Surrogate-model predictions

formula  symmetry  system  functional  remark  result
β-Ga2O3  C2/m  Se_O-W_Ga pair  surrogate HSE06  shallow levels aren't counted  transition level above valence band (+1/0) 3.42 eV
cubic Y2O3  -  O interstitial as a nearest neighbour of interstitial Li  ML-HSE06  shallow levels aren't counted  thermodynamic charge transition level (+2/+1) from the valence band 0.46 eV
zinc-blende InP  F-43m  H atom at an interstitial site beside an extra, interstitial C atom  surrogate HSE06  -  binding energy (positive if they attract) (C_i(-1) + H_i(+1) → C_i–H_i(0)) 1.77 eV
ZrN  Fm-3m  Te substituting N and migrating via a N vacancy, rock-salt  surrogate r2SCAN  -  long-range migration barrier 4.25 eV
HfZrO4  Pc  Fe occupying one Hf site as a nearest neighbour of Al on the Hf sublattice, an ordered alloy  surrogate HSE06  shallow levels aren't counted  transition level above valence band (0/-1) 1.17 eV
diamond  -  Lu occupying one C site as a nearest neighbour of N substituting for C  ML-estimated HSE06  -  binding energy of the +2 complex 1.75 eV
diamond-cubic Ge  -  complex of palladium in place of one germanium atom and an O_i interstitial  estimated HSE06  -  binding energy (attraction positive) for Pd_Ge(0) + O_i(0) → Pd_Ge–O_i(0) 0.54 eV
hafnon, HfSiO4  -  complex of lanthanum on the hafnium site and a V_Hf vacancy  ML-estimated HSE06  -  pair binding energy at total charge 0 0.91 eV
diamond cubic Si  -  nearest-neighbour configuration of substitutional Mg on the Si site and one K atom in an interstitial position  surrogate HSE06  shallow levels aren't counted  transition level above valence band (0/-1) 0.32 eV
monoclinic ZrO2  -  Sc_Zr substitutional defect next to In on the Zr sublattice  estimated HSE06  -  pair binding energy at total charge 0 1.02 eV
ZrSiO4  I41/amd  Fe occupying one Si site adjacent to substitutional La on the Zr site  ML-estimated HSE06  shallow levels aren't counted  0/-1 ionization level above the VBM 1.39 eV
wurtzite AlN  -  single O interstitial with an extra C atom between lattice sites as its nearest neighbour  surrogate HSE06  -  neutral-state association energy 2.48 eV
Ru  -  vacancy-assisted Y on Ru sites (with V_Ru), hcp  ML-r2SCAN  -  diffusion barrier 2.65 eV
α-quartz SiO2  -  nearest-neighbour pair of one C atom in place of a host O atom and one Li atom in place of a host Si atom  ML-predicted HSE06  -  binding energy of the neutral pair 6.4 eV
zinc-blende GaAs  F-43m  vacancy on the As sublattice immediately neighbouring Cl at an interstitial site  estimated HSE06  -  pair binding energy at total charge 0 2.15 eV
polar orthorhombic HfO2  Pca21  nearest-neighbor pair of an extra, interstitial Ni atom and a Mg_Hf substitution  estimated HSE06  -  energy gain upon Mg_Hf(-2) + Ni_i(0) → Mg_Hf–Ni_i(-2) 0.6 eV